ML-r²SCAN predicts that BaSc2CoS5 (I4/mcm) has a mean electron effective mass of 1.99 m_e. ML-r²SCAN gives Ba3HgNb2O9 (P-3m1) a mean electron effective mass of 1.13 m_e. ML-r²SCAN gives Ba2BiV3O11 (P21/c) a mean electron effective mass of 6.2 m_e. ML-r²SCAN gives K2TlVSe4 (I-42m) a mean electron effective mass of 1.85 m_e. ML-r2SCAN+rVV10 predicts that CrC10O2N8H8 (P-1) has a mean electron effective mass of 6.2 m_e. ML-r2SCAN+rVV10 predicts that KZnI3 (P-1) has a mean electron effective mass of 0.62 m_e. ML-r2SCAN+U, without spin-orbit coupling, over all directions gives HfVO3 (Pna21) a mean electron effective mass of 4.0 m_e. ML-r2SCAN+rVV10 predicts that MgZnBeS3 (R3m) has a mean electron effective mass of 0.40 m_e.